InₓGa₁₋ₓAs (x = 0.1875)/GaAs₁₋ₓSbₓ (x = 0.125) on a (001) GaAs substrate was studied in ML-HSE06 with spin–orbit coupling (remark: this method failed a lab check), where its valence band offset (In₀.₁₈₇₅Ga₀.₈₁₂₅As relative to GaAs₀.₈₇₅Sb₀.₁₂₅) equals -0.14 eV.

Within ML-HSE06 with spin–orbit coupling, GaP₁₋ₓSbₓ (x = 0.3125)/In₀.₆₈₇₅Al₀.₃₁₂₅As₀.₅Sb₀.₅ on a (001) GaSb substrate (remark: this method failed a lab check) is found to have a valence band offset (GaP₀.₆₈₇₅Sb₀.₃₁₂₅ relative to In₀.₆₈₇₅Al₀.₃₁₂₅As₀.₅Sb₀.₅) of 0.17 eV.

Within ML-HSE06 with spin–orbit coupling, Hg₀.₀₆₂₅Zn₀.₉₃₇₅S₀.₈₇₅Se₀.₁₂₅/Zn₀.₈₇₅Cd₀.₁₂₅S₀.₆₂₅Te₀.₃₇₅ on a (001) GaAs substrate (remark: this method failed a lab check) is found to have a valence band offset (Hg₀.₀₆₂₅Zn₀.₉₃₇₅S₀.₈₇₅Se₀.₁₂₅ relative to Zn₀.₈₇₅Cd₀.₁₂₅S₀.₆₂₅Te₀.₃₇₅) of -0.79 eV.

In0.8125Ga0.1875As/Al0.6875Ga0.3125As0.6875Sb0.3125 on AlAs(110) was studied in ML-HSE06 with spin–orbit coupling (remark: this method failed a lab check), where its valence band offset (In₀.₈₁₂₅Ga₀.₁₈₇₅As relative to Al₀.₆₈₇₅Ga₀.₃₁₂₅As₀.₆₈₇₅Sb₀.₃₁₂₅) equals 0.15 eV.